{"compound": "Co3Ni2Au", "space_group": "Fddd, orthorhombic", "method": "ML-hybrid DFT (HSE06)", "predicted energy gap [eV]": 0.00}